Estimates for ideal, clean interfaces

compound  method  remark  work of separation per unit area [J m⁻²]
orthorhombic V6Si5(010)/cubic LaPb3(100)  ML-r²SCAN+rVV10  -  2
Fm-3m ThN(111) on I41/amd TiO2(101)  ML-r²SCAN+rVV10  this method failed a lab check: work of separation  2.9